Task: estimate the ML-hybrid DFT (HSE06) result for Hf₅WO₁₃ (P2₁/c).
Answer: predicted E_gap 4.14 eV

Q: What does ML-hybrid DFT (HSE06) give for Na₆MoN₄ (P6₃mc)?
A: The predicted E_gap is 2.64 eV.

Q: What does ML-DFT (r2SCAN) give for Sr₂Pt₄GeAs₂ (I-4m2)?
A: The shear modulus μ is 26.1 GPa.

Task: estimate the ML-r2SCAN+rVV10 result for Ge₀.₃₈Te₀.₃Si₀.₂Ga₀.₁₂ glass (remark: a learned potential made the glass).
Answer: energy of formation ΔEf 0.05 eV atom⁻¹

Task: estimate the ML-hybrid DFT (HSE06) result for Ho₆Hf₂Ni₇Ge₂₀ (P-3m1) (remark: 4f levels left out).
Answer: predicted E_gap 0.00 eV

Q: What does ML-DFT (r2SCAN) give for Re in the Pd matrix (T = 600 K)?
A: The free energy of grain boundary segregation is -0.17 eV.

Task: estimate the ML-HSE06 + spin-orbit coupling result for an Al₀.₅Ga₀.₅As₀.₃₁₂₅P₀.₆₈₇₅/SiGe (6.25% Ge) heterostructure, pseudomorphic on GaAs(001) (remark: this method failed a lab check).
Answer: CBO (Si₀.₉₃₇₅Ge₀.₀₆₂₅ − Al₀.₅Ga₀.₅As₀.₃₁₂₅P₀.₆₈₇₅) -0.55 eV

Task: estimate the ML-r2SCAN+rVV10 result for Zn(CO₃)(OH)·H₂O (Pbca).
Answer: predicted E_gap 4.44 eV

Q: What does ML-r2SCAN+rVV10 with HSE06 band edges give for an O dopant on a Br site (O_Br) in IrTe₆Br₃ (R-3c) (remark: further charges may be stable)?
A: The acceptor ionization energy (0/−) is 0.48 eV.

Task: estimate the ML-DFT (r2SCAN) result for Au₂Ga₂Mo (0001) (P6₃/mmc).
Answer: WF 4.51 eV

Q: What does ML-hybrid DFT (HSE06) give for a N dopant on an O site (N_O) in Ga₃MoO₆ (Ia-3) (remark: further charges may be stable)?
A: The acceptor ionization energy (0/−) is 1.13 eV.

Task: estimate the ML-DFT (r2SCAN) result for Al₀.₄₅P₀.₃₉H₀.₁₆ glass (2.270 g/cm3) (remark: a learned potential made the glass).
Answer: total dielectric constant (electronic + ionic) 12.6